Machine-learning estimates, not calculations

[ML-HSE06] hexagonal La₂O₃, boron–vacancy defect pair (B_La–V_La) (remark: shallow levels aren't counted): trap level Et − Ev (3-/5-) = 4.96 eV
[ML-predicted HSE06] zircon (ZrSiO₄), gallium–vacancy defect pair (Ga_Zr–V_O) (remark: shallow levels aren't counted): trap level Et − Ev (+/-) = 3.61 eV
[surrogate HSE06] quartz (SiO₂) (space group P3₂21, no. 154), strontium–copper defect pair (Sr_Si–Cuᵢ) (remark: shallow levels aren't counted): trap level Et − Ev (2+/+) = 0.54 eV
[ML-estimated HSE06] beta-Si3N4 (space group P63/m), La on Si's site next to Mn on Si's site (remark: shallow levels aren't counted): trap level Et − Ev (-/2-) = 2.79 eV
[ML-predicted HSE06] 4H-SiC, tantalum–vacancy defect pair (Ta_C–V_Si) (remark: shallow levels aren't counted): acceptor ionization energy (0/-) = 1.68 eV
[ML-estimated HSE06] Si2N2O (space group Cmc21), K on Si's site next to O on N's site (remark: shallow levels aren't counted): trap level Et − Ev (2-/3-) = 6.54 eV
[ML-HSE06] HfZrO4 (space group Pc), Ag on Hf's site next to Zn on Zr's site, an ordered alloy (remark: shallow levels aren't counted): trap level Et − Ev (2-/3-) = 1.59 eV
[ML-estimated HSE06] β-Ga₂O₃, nitrogen–oxygen defect pair (N_O–Oᵢ) (remark: shallow levels aren't counted): trap level Et − Ev (2+/+) = 1.83 eV
[ML-predicted HSE06] gallium nitride GaN, calcium–yttrium defect pair (Ca_Ga–Y_Ga) (remark: shallow levels aren't counted): trap level Et − Ev (+/0) = 0.11 eV
[ML-HSE06] α-Al2O3 (space group R-3c), S on O's site next to a vacancy of Al (remark: shallow levels aren't counted): trap level Et − Ev (5+/4+) = 0.08 eV
[ML-estimated HSE06] diamond cubic Si (space group Fd-3m), Ge on Si's site next to Sc on Si's site (remark: shallow levels aren't counted): acceptor ionization energy (0/-) = 0.32 eV
[ML-predicted HSE06] zinc-blende SiGe, carbon–platinum defect pair (C_Si–Pt_Ge), ordered alloy phase (remark: shallow levels aren't counted): acceptor ionization energy (0/-) = 0.71 eV
[surrogate HSE06] magnesium oxide MgO, lithium–tellurium defect pair (Li_Mg–Te_O) (remark: shallow levels aren't counted): trap level Et − Ev (5+/3+) = 0.27 eV
[ML-estimated HSE06] anatase TiO₂, carbon–sodium defect pair (C_O–Na_Ti) (remark: shallow levels aren't counted): trap level Et − Ev (-/2-) = 3.53 eV
[surrogate HSE06] ceria (CeO₂), titanium–nickel defect pair (Ti_Ce–Niᵢ) (remark: shallow levels aren't counted): trap level Et − Ev (3+/2+) = 0.96 eV
[estimated HSE06] rhombohedral LaAlO₃ (space group R3̄c, no. 167), phosphorus–vacancy defect pair (P_Al–V_O) (remark: shallow levels aren't counted): trap level Et − Ev (4+/2+) = 3.15 eV
[ML-HSE06] monoclinic ZrO₂ (space group P2₁/c, no. 14), chlorine–tungsten defect pair (Cl_O–W_Zr) (remark: shallow levels aren't counted): trap level Et − Ev (+/0) = 4.33 eV
[ML-HSE06] wurtzite AlN (space group P63mc), Ni on Al's site next to Sc on Al's site (remark: shallow levels aren't counted): trap level Et − Ev (-/2-) = 4.93 eV
[ML-predicted HSE06] zircon-type HfSiO₄, barium–manganese defect pair (Ba_Hf–Mn_Si) (remark: shallow levels aren't counted): trap level Et − Ev (-/2-) = 2.68 eV
[estimated HSE06] polar orthorhombic HfO₂ (space group Pca2₁, no. 29), niobium–beryllium defect pair (Nb_Hf–Beᵢ) (remark: shallow levels aren't counted): trap level Et − Ev (3-/4-) = 5.75 eV
[ML-estimated HSE06] tungstenite (WS₂) (space group P6₃/mmc, no. 194), oxygen–zinc defect pair (O_S–Zn_W) (remark: shallow levels aren't counted): trap level Et − Ev (-/2-) = 0.69 eV
[ML-estimated HSE06] indium gallium zinc oxide InGaZnO₄ (space group P2/m, no. 10), scandium–beryllium defect pair (Sc_Zn–Beᵢ), ordered alloy phase (remark: shallow levels aren't counted): trap level Et − Ev (3+/+) = 2.93 eV
[estimated HSE06] zinc-blende GaAs (space group F-43m), O on As's site next to interstitial O (remark: shallow levels aren't counted): trap level Et − Ev (+/-) = 0.95 eV
[ML-predicted HSE06] cuprite Cu₂O, chlorine–germanium defect pair (Cl_O–Ge_Cu) (remark: shallow levels aren't counted): trap level Et − Ev (2+/0) = 0.4 eV